| formula | symmetry | system | theory | remark | result |
|---|---|---|---|---|---|
| amorphous Ge31Te50Se19 | - | - | ML-HSE06 | a learned potential made the glass | estimated electronic band gap ignoring tail states 1.41 eV |
| amorphous Ti67W31Ta2 | - | - | ML-r²SCAN | a learned potential made the glass; the modulus is about 15% above a fully relaxed glass's | modulus of elasticity in tension 108 GPa |
| In₄Co₃ (10-17) | R-3m | - | ML-r²SCAN | - | γ_surf 1.04 J m⁻² |
| CuAuAl | Imm2 | - | ML-r²SCAN | - | bulk modulus B_0 141 GPa |
| SrTiO₃/KTaₓNb₁₋ₓO₃ (x = 0.25) heterojunction (substrate: SrZr₀.₇₅Ge₀.₂₅O₃(001)) | - | - | an ML model of a dielectric-dependent hybrid + spin-orbit coupling | this method failed a lab check | VBM of SrTiO₃ relative to KTa₀.₂₅Nb₀.₇₅O₃ 0.20 eV |
| amorphous Al47La28Zr19Hf6 oxynitride with 64% N | - | - | ML-r2SCAN+rVV10 | a learned potential made the glass | gravimetric density 5.18 g/cm3 |
| NbScO₄ | I4₁/a | niobium antisite on the scandium site (Nb_{Sc}), Δμ at the growth limit of lowest defect ΔH_f | ML-r2SCAN with HSE06 band edges | further charges may be stable | E_form (E_F at midgap) -1.49 eV |
| TiLi₂O₃ (131) | C2/c | - | ML-r²SCAN | - | IP 6.20 eV |
| Ca₃GeO₅ | I4cm | - | ML-r2SCAN+rVV10, averaged at 300 K | - | direction-averaged hole mass 1.92 m_e |
| BaHfAs₂O₈ | P-3 | - | ML-r²SCAN | - | conduction-band effective mass 0.62 m_e |
| K₃CoBi₆O₁₂ | Fm-3 | - | ML-r2SCAN+U | - | conduction-band effective mass 4.8 m_e |
| Zn₂BeLi₄O₅ | C2 | zirconium substitutional on beryllium (Zr_{Be}) | ML-r2SCAN with HSE06 band edges | further charges may be stable | ε(-1/0) − E_v 4.66 eV |